Output of a DFT surrogate (not simulated directly)

When an As_Ge center in CuInGeSe₄ in I4̄ is calculated with ML-r2SCAN+rVV10 with HSE06 band edges (remark: further charges may be stable), the transition level ε(0/+) measured from the VBM is 0.92 eV.
We ran ML-DFT-HSE06 on Al on Mg's site in Ca5MgTe6 in C2/m (remark: further charges may be stable) and found that its transition level ε(0/+) measured from the VBM is 1.31 eV.
We ran ML-DFT-HSE06 on an As_Ge center in silver metagermanate in P2₁2₁2₁ (remark: further charges may be stable) and found that its transition level ε(0/+) measured from the VBM is 1.26 eV.
We ran ML-DFT-HSE06 on an I_Te center in barium ditelluride in I4/mcm (remark: further charges may be stable) and found that its transition level ε(0/+) measured from the VBM is 0.23 eV.
When a Caᵢ center in Ba₆Ca₃AlGa₂P₉ in P1̄ is calculated with ML-r2SCAN+rVV10 with HSE06 band edges (remark: further charges may be stable), the transition level ε(0/+) measured from the VBM is 1.52 eV.
We ran ML-DFT-HSE06 on a V_Ge center in Ge₃ZrO₈ in I4̄2m (remark: further charges may be stable) and found that its transition level ε(0/+) measured from the VBM is 2.03 eV.
We ran ML-DFT-HSE06 on interstitial Pb in PbBi6Te10 in R-3m (remark: further charges may be stable) and found that its transition level ε(0/+) measured from the VBM is 0.81 eV.
We ran ML-r2SCAN with HSE06 band edges on a La_Ra center in Ra₃La₂O₆ in I4/mmm (remark: further charges may be stable) and found that its transition level ε(0/+) measured from the VBM is 3.54 eV.
When Sn on As's site in As2S3 in P21/c is calculated with ML-r2SCAN+rVV10 with HSE06 band edges (remark: further charges may be stable), the transition level ε(0/+) measured from the VBM is 0.77 eV.
We ran ML-r2SCAN+rVV10 with HSE06 band edges on a La_Hg center in ordered Hg₀.₅Cd₀.₅Te₀.₅Se₀.₅ in R3m (remark: further charges may be stable) and found that its transition level ε(0/+) measured from the VBM is 0.36 eV.
When an In_Cu center in Cs₅In₄Cu₁₅O₁₆ in P2₁ is calculated with ML-DFT-HSE06 (remark: further charges may be stable), the transition level ε(0/+) measured from the VBM is 1.12 eV.
When an O_N center in calcium cyanamide in R3̄m is calculated with ML-r2SCAN with HSE06 band edges (remark: further charges may be stable), the transition level ε(0/+) measured from the VBM is 3.04 eV.
When a Hᵢ center in CoAl₅Te₃O₁₈ in P4₂nm is calculated with ML-DFT-HSE06 (remark: further charges may be stable), the transition level ε(0/+) measured from the VBM is 2.44 eV.
When interstitial H in AuIn2PS2 in I-4m2 is calculated with ML-r2SCAN with HSE06 band edges (remark: further charges may be stable), the transition level ε(0/+) measured from the VBM is 0.74 eV.
When a Ti_Al center in ordered Ga₀.₅Al₀.₅As in P4̄m2 is calculated with ML-DFT-HSE06 (remark: further charges may be stable), the transition level ε(0/+) measured from the VBM is 0.50 eV.
We ran ML-r2SCAN with HSE06 band edges on a Sᵢ center in ZnCdSn₃PtS₁₀ in P4̄m2 (remark: further charges may be stable) and found that its transition level ε(0/+) measured from the VBM is 0.77 eV.
When a N_O center in RbDyO₂ in R3̄m is calculated with ML-r2SCAN with HSE06 band edges (remark: further charges may be stable; 4f levels left out), the transition level ε(0/+) measured from the VBM is 1.38 eV.
We ran ML-DFT-HSE06 on a Zn_Be center in ZnBeTe₂ in Pmn2₁ (remark: further charges may be stable) and found that its transition level ε(0/+) measured from the VBM is 0.01 eV.
We ran ML-DD-RSH-CAM on a V_O center in Y₄Tl₂O₉ in P3̄c1 (remark: further charges may be stable) and found that its transition level ε(0/+) measured from the VBM is 3.09 eV.
We ran ML-r2SCAN with HSE06 band edges on a Nᵢ center in Mg₄P₆N₁₂O in I4̄3m (remark: further charges may be stable) and found that its transition level ε(0/+) measured from the VBM is 1.59 eV.
When a F_O center in cubic dysprosium oxide is calculated with ML-DFT-HSE06 (remark: further charges may be stable; 4f levels left out), the transition level ε(0/+) measured from the VBM is 5.01 eV.
When interstitial O in CaSc2O4 in Cmcm is calculated with ML-r2SCAN with HSE06 band edges (remark: further charges may be stable), the transition level ε(0/+) measured from the VBM is 0.79 eV.
When Se on P's site in SrCa4P8 in C2/m is calculated with ML-DFT-HSE06 (remark: further charges may be stable), the transition level ε(0/+) measured from the VBM is 1.39 eV.
When interstitial Mo in SrMoN2 in P63/mmc is calculated with ML-r2SCAN with HSE06 band edges (remark: further charges may be stable), the transition level ε(0/+) measured from the VBM is 0.58 eV.
We ran ML-DFT-HSE06 on Li on Mg's site in Sr3MgZn4Te8 in P-1 (remark: further charges may be stable) and found that its transition level ε(0/+) measured from the VBM is 0.10 eV.
When a V_Ba center in BaSr₂Be₆As₆ in P3̄1m is calculated with ML-DFT-HSE06 (remark: further charges may be stable), the transition level ε(0/+) measured from the VBM is 0.01 eV.
We ran ML-r2SCAN with HSE06 band edges on a V_P center in Ba₄Ag₃GeP₃Se₅ in Pnma (remark: further charges may be stable) and found that its transition level ε(0/+) measured from the VBM is 0.77 eV.
We ran ML-r2SCAN+rVV10 with HSE06 band edges on a Ga_As center in gallium arsenide in P6₃mc (remark: further charges may be stable) and found that its transition level ε(0/+) measured from the VBM is 0.04 eV.
When a Cl_O center in La₂Ag₂O₂TeSe in P4mm is calculated with ML-DD-RSH-CAM (remark: further charges may be stable), the transition level ε(0/+) measured from the VBM is 2.27 eV.
When a Sn_In center in ZnIn₂TeSe₃ in P1 is calculated with ML-DFT-HSE06 (remark: further charges may be stable), the transition level ε(0/+) measured from the VBM is 1.48 eV.
When a Si_Ga center in zinc gallate in P2₁/c is calculated with ML-r2SCAN with HSE06 band edges (remark: further charges may be stable), the transition level ε(0/+) measured from the VBM is 3.92 eV.
When an Oᵢ center in Rb₂VO(P₂O₇) in Pnma is calculated with ML-r2SCAN with HSE06 band edges (remark: further charges may be stable), the transition level ε(0/+) measured from the VBM is 0.98 eV.